ML-r2SCAN+rVV10 gives CaLiRb2Br5 (Cmc21, no. 36) a me* of 0.44 m₀.

ML-r2SCAN predicts that Rh2SiO5 (I41/amd, no. 141) has a me* of 1.20 m₀.

ML-r2SCAN predicts that Rb2EuC2O6 (R-3m, no. 166) has a me* of 0.69 m₀.

ML-r2SCAN+rVV10 predicts that Bi3ScRb3SbSe9 (I-42m, no. 121) has a me* of 0.31 m₀.

ML-r2SCAN+U predicts that ordered KNa0.25Li0.75CuO3 (C2/m, no. 12) has a me* of 2.46 m₀.

ML-r2SCAN+rVV10 predicts that Bi3AsO6 (Cmc21, no. 36) has a me* of 0.91 m₀.

ML-r2SCAN gives NbRhF6 (C2/m, no. 12) a me* of 3.6 m₀.

ML-r2SCAN predicts that BiNa5F8 (I-4m2, no. 119) has a me* of 2.22 m₀.

ML-r2SCAN predicts that ordered Ba0.25Sr1.75TiO4 (Ima2, no. 46) has a me* of 1.23 m₀.

ML-r2SCAN+rVV10 predicts that TaRb3Te2Se2 (Fmm2, no. 42) has a me* of 1.00 m₀.

ML-r2SCAN+rVV10 predicts that Fr2SbCl5 (I4mm, no. 107) has a me* of 1.17 m₀.

ML-r2SCAN+rVV10 predicts that C16H6AuCuF10N2 (P1, no. 1) has a me* of 5.6 m₀.

ML-r2SCAN gives SiSn6GeO16 (P-3m1) a me* of 0.250 m₀.

ML-r2SCAN+U predicts that C14H26CoO20S2 (P-1) has a me* of 7.0 m₀.

ML-r2SCAN predicts that InGdO2S (Cmc21, no. 36) has a me* of 0.35 m₀.

ML-r2SCAN predicts that Ga2SbS4 (P4/nnc, no. 126) has a me* of 2.13 m₀.

ML-r2SCAN gives ZrSrNa2S4 (P2/m, no. 10) a me* of 0.66 m₀.

ML-r2SCAN gives CaMg(TeO3)2 (Pnma) a me* of 1.61 m₀.

ML-r2SCAN predicts that Na2B10O14(OCs)4·Cs2O (P-1, no. 2) has a me* of 0.58 m₀.

ML-r2SCAN+rVV10 gives Rb2GeAs2 (P4/m, no. 83) a me* of 0.96 m₀.

ML-r2SCAN predicts that BaAl2SiO6 (C2/c) has a me* of 0.47 m₀.

ML-r2SCAN gives Ga3SbAs2 (I222, no. 23) a me* of 0.060 m₀.

ML-r2SCAN predicts that Mg3SrTe4 (P3m1, no. 156) has a me* of 0.36 m₀.

ML-r2SCAN gives SnAg2FeGeB4Se8 (P-1, no. 2) a me* of 1.86 m₀.